Figure 3. Structure of intermetallic MnZnCu2, whose ML-estimated bulk modulus is 144 GPa.

Figure 3. Structure of NiO4P2, whose ML-estimated bulk modulus is 76 GPa.

Figure 3. Structure of Fe3LaO6 (iron lanthanum oxide), whose ML-estimated bulk modulus is 157 GPa.

Figure 3. Structure of Ba0.62Sr0.38Pb3 [P63/mmc], whose ML-estimated bulk modulus is 33.9 GPa.